Crystal	Symmetry	Method	Result
CsLiBr2	Cmm2	ML-GW (G0W0 from r2SCAN)	estimated band gap 7.2 eV
V2Zn2O7	C2/m, no. 12	ML-r²SCAN	static dielectric constant 24